Surrogate-model predictions

wurtzite BeO (P63mc), Zr on Be's site next to interstitial Li / ML-estimated HSE (remark: shallow levels aren't counted) / (2-/3-) defect level above the top of the valence band: 9.15 eV
2H-MoS2 (P63/mmc, hexagonal), Li–W complex (Li_Mo–W_Mo) / ML-predicted HSE (remark: shallow levels aren't counted) / (-/2-) defect level above the top of the valence band: 0.66 eV